compound & space group & functional & surface formation energy [J/m2] \\
\hline
Na3RhAu2Sn3 (30-31) surface & P-62m, #189 & ML-r²SCAN & 0.65 \\
CaCd2O3 (031) surface & Pmmn, #59 & ML-r²SCAN & 0.83 \\